Estimates for ideal, clean interfaces

| Formula | Method | Remark | Ideal work of separation (W_sep) [J/m^2] |
|---|---|---|---|
| Pm-3m LaZn(100) on Fm-3m SrF2(110) | ML-estimated r2SCAN+rVV10 | this method failed a lab check: work of separation | 0.7 |
| orthorhombic Na2PtO2(011) deposited on tetragonal GeO2(110) | ML-estimated r2SCAN+rVV10 | - | 0.95 |
| antifluorite Ir2P(110) deposited on tetragonal FePt(001) | ML-estimated r2SCAN+rVV10 | - | 4.82 |
| orthorhombic HfGeTe4(010) deposited on tetragonal InGaP2(112) [zincblende (110)] | ML-estimated r2SCAN+rVV10 | - | 0.33 |
| Fm-3m Ca(110) on I4/mmm Ca4Sb2O(001) | ML-estimated r2SCAN+rVV10 | this method failed a lab check: work of separation | 0.64 |
| P4/mmm MnPd(001) on Fm-3m CaSe(100) | ML-estimated r2SCAN+rVV10 | this method failed a lab check: work of separation | 1.25 |
| cubic LuPd(100) deposited on CrB-type NiB(010) | ML-estimated r2SCAN+rVV10 | - | 3.75 |
| Fm-3m RbCl(110) on R-3c FeBO3(10-11) | ML-estimated r2SCAN+rVV10 | - | 0.48 |
| hexagonal MoN(10-10) deposited on L12 NbRh3(110) | ML-estimated r2SCAN+rVV10 | - | 4.42 |
| cubic BaMoO3(100) deposited on hexagonal Co(10-10) | ML-estimated r2SCAN+rVV10 | - | 2.59 |
| tetragonal AlInAs2(100) [zincblende (110)] deposited on rhombohedral RbDyS2(10-14) | ML-estimated r2SCAN+rVV10 | - | 0.73 |
| Im-3m W(100) on P63cm GdInO3(10-10) | ML-estimated r2SCAN+rVV10 | this method failed a lab check: work of separation | 3.1 |